* LiFeCaO3 [#11]: ML-HSE06 predicted least direct gap 3.59 eV
* LaWO3N [#76]: ML-r²SCAN predicted least direct gap 3.07 eV
* neodymium borate [#5]: ML-HSE06 (remark: 4f levels left out) predicted least direct gap 6.52 eV
* Ba2Ta4Se3S5 [#26]: ML-r2SCAN+rVV10 predicted least direct gap 0.76 eV
* CaCu2Al2O6 [#139]: ML-r2SCAN+U predicted least direct gap 1.86 eV
* Cs3LiLuI6Cl [#2]: ML-r2SCAN+rVV10 predicted least direct gap 3.97 eV
* RbTlS2 [#166]: ML-HSE06 predicted least direct gap 1.98 eV
* Cs3K2H5 [C2/m]: ML-r2SCAN+rVV10 predicted least direct gap 2.93 eV
* InLa3As4 [#31]: ML-HSE06 predicted least direct gap 0.70 eV
* SrMnNI [#59]: ML-HSE06 predicted least direct gap 2.64 eV
* AgCuSb2Se4 [P-1]: ML-HSE06 predicted least direct gap 1.28 eV
* La10Mn3Cr2Bi2Rh3O30 [#161]: ML-r2SCAN+U predicted least direct gap 0.76 eV